# ML estimates for possibly hypothetical materials

[ML-r²SCAN+rVV10 with HSE06 band edges] Ir₂Si(010)/CdZnTe₂(100) [zincblende (110)] interface (remark: this method failed a lab check): n-type barrier height = 0.53 eV
[ML-r²SCAN] ErTa₅Ga₃Cu [P-3m1, trigonal]: electron-phonon resistivity at 300 K = 62 uOhm cm